Estimates, from a fitted model

For each compound: ML-estimated Debye characteristic temperature [K]; ML-estimated room-temperature thermal conductivity [W/(m K)]
Ga7Ti3: 419, 23.8
O$_{7}$Sb$_{2}$Zn$_{2}$: 485, 4.41
Re$_{0.56}$Mo$_{0.44}$: 374, 22.4
HoMg2Pt: 235, 22.3
CaC8B8Cu3: 706, 18.7
B$_{2}$Ir$_{5}$TiZr$_{2}$: 361, 12.9
Ti$_{0.44}$Ta$_{0.56}$: 205, 12.1
LaMn$_{2}$Sn$_{2}$: 258, 4.48
NaAl$_{0.98}$Ga$_{0.02}$Si: 376, 4.05
Ba$_{3}$MoS$_{6}$: 212, 0.84
Co3Ge2Se6 (P-31c): 227, 2.40
Ir$_{3}$Sb$_{7}$ (No. 229): 291, 10.6
AlP$_{2}$Ti$_{5}$: 504, 10.4
Er$_{0.54}$Sc$_{0.46}$MnSi (No. 62): 400, 3.59
CeSn$_{4}$ (No. 194): 201, 19.4
NaAl0.97Ga0.03Si: 375, 3.97
LuMgPd$_{4}$: 266, 36.2
NdO$_{2}$: 412, 4.62
As$_{2}$CrFeZn: 295, 3.48
CaP12Ru4: 584, 7.5
GePdSr: 224, 14.4
half-Heusler RhSnTi: 297, 6.6
FeMg$_{2}$Zr: 346, 15.1
P2Pt3: 237, 30.6
GaH$_{2}$Sn: 259, 8.9
V$_{2.82}$Fe$_{0.18}$Sb$_{2}$: 278, 2.88
Eu$_{2}$ScTa$_{2}$: 174, 6.9
Fe6W6N: 394, 6.3
ordered Sr$_{0.2}$Ca$_{0.8}$Si: 406, 7.0
AgBaGe: 196, 3.63
Ba0.2K0.8SbO3: 447, 2.81
GdRu$_{2}$S$_{2}$ (No. 139): 293, 11.1